Estimated by a model fitted to DFT

crystal & method & remark & work of separation W$_{sep}$ [J m-2] \\
\hline
NiMnSb(110)/ZnTiO$_{3}$(10-14) & ML-r2SCAN+rVV10 & this method failed a lab check: work of separation & 1.29 \\
YGe(111)/Pt$_{3}$Ge(101) & ML-r2SCAN+rVV10 & - & 2.95 \\